Surrogate-model predictions

Crystal; Space group; Case; Functional; Remark; Result
baddeleyite-type hafnium oxide; -; Si_Hf–Fe_i center; ML-estimated HSE06; -; binding energy (positive if they attract) (Si_Hf(-1) + Fe_i(0) → Si_Hf–Fe_i(-1)) 1.18 eV
α-alumina; #167; C_O–In_Al center; ML-estimated HSE06; shallow levels aren't counted; transition level above valence band (+3/+2) 2.12 eV
baddeleyite (zirconia); -; Cu_Zr–S_O center; ML-predicted HSE06; -; binding energy (positive if they attract) (Cu_Zr(-1) + S_O(0) → Cu_Zr–S_O(-1)) 2.42 eV
beta-Ga2O3; C2/m; Ba on Ga's site next to Fe on Ga's site; estimated HSE06; -; binding energy (positive if they attract) (Ba_Ga(+1) + Fe_Ga(0) → Ba_Ga–Fe_Ga(+1)) 0.43 eV
ordered Hf0.5Zr0.5O2; #7; Re_Zr–H_i center, ordered alloy structure; estimated HSE06; -; binding energy (positive if they attract) (Re_Zr(0) + H_i(+1) → Re_Zr–H_i(+1)) 0.09 eV
hexagonal gallium nitride; -; Mg_Ga–Ta_Ga center; ML-HSE06; -; binding energy (positive if they attract) (Mg_Ga(-1) + Ta_Ga(+1) → Mg_Ga–Ta_Ga(0)) 0.62 eV
quartz (silica); #154; Mg_Si–Cu_i center; surrogate HSE06; shallow levels aren't counted; transition level above valence band (+1/0) 2.43 eV
c-indium oxide; -; Y_In–F_i center; ML-HSE06; -; binding energy (positive if they attract) (Y_In(0) + F_i(0) → Y_In–F_i(0)) 0.48 eV
zinc-blende indium phosphide; #216; Ga_P–V_P center; estimated HSE06; shallow levels aren't counted; transition level above valence band (0/-1) 0.91 eV
zirconium nitride; #225; diffusion of the Re_Zr-V_Zr complex, rock-salt; surrogate r2SCAN; -; migration barrier 3.97 eV